# Predictions of a model fitted to DFT for possibly hypothetical materials (not simulated directly)

| Formula | Symmetry | Theory | Hole mass [m_e] |
|---|---|---|---|
| BaZrH2Cl8 | P-1, No. 2 | ML-r²SCAN+rVV10 | 4.6 |